PbSn0.25Hf0.75O3–SrHfO3 heterointerface, coherently strained to (001)-oriented SrTiO3 by an ML model of a dielectric-dependent hybrid with spin–orbit coupling (remark: this method failed a lab check) -> CBM of the second layer relative to the first layer 2.11 eV
β-Al0.5In0.5GaO3/β-Al0.25Ga1.75O3 on β-In0.25Ga1.75O3(001) by an ML model of a dielectric-dependent hybrid with spin–orbit coupling (remark: this method failed a lab check) -> CBM of the second layer relative to the first layer 0.11 eV
SrSnO3–KTaO3 heterointerface, coherently strained to (001)-oriented La0.5Y0.5ScO3 by an ML model of a dielectric-dependent hybrid with spin–orbit coupling (remark: this method failed a lab check) -> CBM of the second layer relative to the first layer -0.25 eV
BiSc0.5Al0.5O3–KSb0.5Ta0.5O3 heterointerface, coherently strained to (001)-oriented BaSnO3 by an ML model of a dielectric-dependent hybrid with spin–orbit coupling (remark: this method failed a lab check) -> CBM of the second layer relative to the first layer 0.54 eV
KTaO3–Sr0.5Pb0.5Hf0.5Ti0.5O3 heterointerface, coherently strained to (001)-oriented LSAT by an ML model of a dielectric-dependent hybrid with spin–orbit coupling (remark: this method failed a lab check) -> CBM of the second layer relative to the first layer 0.76 eV
NaNbO3–AgTaO3 heterointerface, coherently strained to (001)-oriented KTaO3 by an ML model of a dielectric-dependent hybrid with spin–orbit coupling (remark: this method failed a lab check) -> CBM of the second layer relative to the first layer 0.55 eV
β-AlGa0.75In0.25O3–β-Ga1.75In0.25O3 heterointerface, coherently strained to (−201)-oriented β-Al0.75In0.5Ga0.75O3 by an ML model of a dielectric-dependent hybrid with spin–orbit coupling (remark: this method failed a lab check) -> CBM of the second layer relative to the first layer -0.61 eV
YScO3/AgNbO3 on K0.5Na0.5TaO3(001) by an ML model of a dielectric-dependent hybrid with spin–orbit coupling (remark: this method failed a lab check) -> CBM of the second layer relative to the first layer -3.62 eV
β-Ga1.75In0.25O3–β-ScGa0.75In0.25O3 heterointerface, coherently strained to (001)-oriented β-Al0.5In0.25Ga1.25O3 by an ML model of a dielectric-dependent hybrid with spin–orbit coupling (remark: this method failed a lab check) -> CBM of the second layer relative to the first layer 0.93 eV
β-In0.25Al0.75GaO3–β-Ga1.25Al0.75O3 heterointerface, coherently strained to (001)-oriented β-Al0.5Ga1.5O3 by an ML model of a dielectric-dependent hybrid with spin–orbit coupling (remark: this method failed a lab check) -> CBM of the second layer relative to the first layer 0.24 eV
β-AlGa0.75In0.25O3–β-Ga1.75In0.25O3 heterointerface, coherently strained to (010)-oriented β-Al1.25In0.25Ga0.5O3 by an ML model of a dielectric-dependent hybrid with spin–orbit coupling (remark: this method failed a lab check) -> CBM of the second layer relative to the first layer -0.88 eV
β-In0.5Al0.5GaO3–β-Al0.5In0.25Ga1.25O3 heterointerface, coherently strained to (−201)-oriented β-Al0.25Ga1.75O3 by an ML model of a dielectric-dependent hybrid with spin–orbit coupling (remark: this method failed a lab check) -> CBM of the second layer relative to the first layer 0.20 eV
PbHf0.75Zr0.25O3–Ba0.5Sr0.5Hf0.75Ti0.25O3 heterointerface, coherently strained to (001)-oriented PbZr0.75Ti0.25O3 by an ML model of a dielectric-dependent hybrid with spin–orbit coupling (remark: this method failed a lab check) -> CBM of the second layer relative to the first layer 0.13 eV
BiSc0.5Al0.5O3–Ag0.5K0.5TaO3 heterointerface, coherently strained to (001)-oriented PrScO3 by an ML model of a dielectric-dependent hybrid with spin–orbit coupling (remark: this method failed a lab check) -> CBM of the second layer relative to the first layer -0.07 eV
NaTaO3–LaScO3 heterointerface, coherently strained to (001)-oriented SrHfO3 by an ML model of a dielectric-dependent hybrid with spin–orbit coupling (remark: this method failed a lab check) -> CBM of the second layer relative to the first layer 2.18 eV
Bi0.5La0.5ScO3–SrSnO3 heterointerface, coherently strained to (001)-oriented YScO3 by an ML model of a dielectric-dependent hybrid with spin–orbit coupling (remark: this method failed a lab check) -> CBM of the second layer relative to the first layer -0.80 eV